Within ML-r2SCAN, the neutral nitrogen vacancy in LaThCN (space group P4/nmm) is found to have a total magnetic moment change ΔM upon vacancy formation of 0.011 μ_B.

The neutral sulfur vacancy in Nb₂SbS₁₀ (space group P2₁2₁2) was studied in ML-B3LYP, where its total magnetic moment change ΔM upon vacancy formation equals 0.000 μ_B.

Within ML-r2SCAN+U, the neutral oxygen vacancy in Li₁₁P₄O₁₆ (space group P1) is found to have a total magnetic moment change ΔM upon vacancy formation of -0.117 μ_B.

The neutral zinc vacancy in Sr₁₂Zn₃Ir₃Rh₂Au (space group P-4m2) was studied in ML-r2SCAN, where its total magnetic moment change ΔM upon vacancy formation equals 0.005 μ_B.

The neutral zinc vacancy in ScCuZn₂ (space group F-43m) was studied in ML-r2SCAN, where its total magnetic moment change ΔM upon vacancy formation equals 0.001 μ_B.

Within ML-r2SCAN, the neutral oxygen vacancy in Cu₂RuO₅ (space group P1) is found to have a total magnetic moment change ΔM upon vacancy formation of 0.109 μ_B.

Within ML-r2SCAN+rVV10, the neutral silver vacancy in Ag₂ZnGeTe₄ (space group I-42m) is found to have a total magnetic moment change ΔM upon vacancy formation of 0.000 μ_B.

The neutral oxygen vacancy in Ca₂ErNbO₆ (space group P2₁/c) was studied in ML-r2SCAN (remark: 4f moments left out), where its total magnetic moment change ΔM upon vacancy formation equals -0.001 μ_B.